Output of a DFT surrogate for real and hypothetical materials (not first-principles results).

Calculations on the (20-1) surface plane of Au4Cu3Pt (C2/m) with ML-RPBE yield an adsorption energy of H by RPBE of -0.13 eV.
Calculations on the (0001) surface plane of Pb3Bi2O6 (R-3m) with an ML model of the study of adsorption in HSE06+D4 (starting from r²SCAN's structures) yield an adsorption energy of CO by HSE06+D4 of -0.16 eV.
With ML-RPBE, we obtain for the (001) surface plane of Rh4GeSbP2 (Pm) an adsorption energy of S by RPBE of -0.37 eV.
Calculations on the (100) surface plane of Mn2ThP2 (P4/nmm) with ML-RPBE yield an adsorption energy of H by RPBE of -0.71 eV.